# Surrogate-model predictions for possibly hypothetical materials (not first-principles results)

We ran ML-HSE06 + SOC on the interface of AlAsP (P fraction 0.0625) with InGaAs (In fraction 0.25) grown on GaAs(001) (remark: this method failed a lab check) and found that its band offset CBM(second layer) − CBM(first layer) is -0.32 eV. When Ge/In0.1875Ga0.8125As0.6875Sb0.3125 on Si0.3125Ge0.6875(001) is calculated with ML-HSE06 + SOC (remark: this method failed a lab check), the band offset CBM(second layer) − CBM(first layer) is -0.12 eV. We ran ML-HSE06 + SOC on the interface of InGaN (In fraction 0.125) with InGaN (In fraction 0.3125) grown on AlN(0001) (remark: this method failed a lab check) and found that its band offset CBM(second layer) − CBM(first layer) is -0.48 eV. We ran ML-HSE06 + SOC on the interface of CdSeTe (Te fraction 0.8125) with CdMgTe (Cd fraction 0.1875) grown on CdTe(001) (remark: this method failed a lab check) and found that its band offset CBM(second layer) − CBM(first layer) is 0.98 eV. When the interface of AlAsSb (Sb fraction 0.4375) with InAlP (In fraction 0.6875) grown on MgS0.5Se0.5(110) is calculated with ML-HSE06 + SOC (remark: this method failed a lab check), the band offset CBM(second layer) − CBM(first layer) is 0.03 eV. When CdSe/AlSb on In0.75Al0.25As(001) is calculated with ML-HSE06 + SOC (remark: this method failed a lab check), the band offset CBM(second layer) − CBM(first layer) is 1.20 eV. We ran ML-HSE06 + SOC on the interface of InAsP (P fraction 0.4375) with SiGe (Ge fraction 0.40625) grown on In0.75Al0.25P(110) (remark: this method failed a lab check) and found that its band offset CBM(second layer) − CBM(first layer) is 0.03 eV. When the interface of InPSb (Sb fraction 0.9375) with In0.0625Al0.4375Ga0.5As0.375Sb0.625 grown on AlAs0.75P0.25(110) is calculated with ML-HSE06 + SOC (remark: this method failed a lab check), the band offset CBM(second layer) − CBM(first layer) is 0.66 eV. We ran ML-HSE06 + SOC on the interface of In0.75Al0.1875Ga0.0625As with InAlAs (In fraction 0.75) grown on InP(001) (remark: this method failed a lab check) and found that its band offset CBM(second layer) − CBM(first layer) is 0.08 eV. When the interface of In0.1875Ga0.8125As0.6875Sb0.3125 with In0.625Al0.25Ga0.125As grown on GaAs0.375Sb0.625(001) is calculated with ML-HSE06 + SOC (remark: this method failed a lab check), the band offset CBM(second layer) − CBM(first layer) is -0.01 eV. When the interface of InGaP (In fraction 0.5) with Si0.21875Ge0.71875Sn0.0625 grown on GaAs(001) is calculated with ML-HSE06 + SOC (remark: this method failed a lab check), the band offset CBM(second layer) − CBM(first layer) is -0.14 eV. We ran ML-HSE06 + SOC on the interface of AlGaP (Al fraction 0.75) with GaP grown on GaAs(001) (remark: this method failed a lab check) and found that its band offset CBM(second layer) − CBM(first layer) is 0.22 eV. When the interface of InAlAs (In fraction 0.75) with GaPSb (Sb fraction 0.75) grown on In0.125Al0.875Sb(001) is calculated with ML-HSE06 + SOC (remark: this method failed a lab check), the band offset CBM(second layer) − CBM(first layer) is 0.32 eV. When the interface of In0.1875Ga0.8125As0.625P0.375 with GaAsP (P fraction 0.5625) grown on Zn0.6875Cd0.3125Se(001) is calculated with ML-HSE06 + SOC (remark: this method failed a lab check), the band offset CBM(second layer) − CBM(first layer) is 0.23 eV. We ran ML-HSE06 + SOC on the interface of InAs with InGaP (In fraction 0.8125) grown on InP(110) (remark: this method failed a lab check) and found that its band offset CBM(second layer) − CBM(first layer) is 0.36 eV. We ran ML-HSE06 + SOC on the interface of ZnTe with AlPSb (Sb fraction 0.5) grown on GaAs(001) (remark: this method failed a lab check) and found that its band offset CBM(second layer) − CBM(first layer) is -0.60 eV.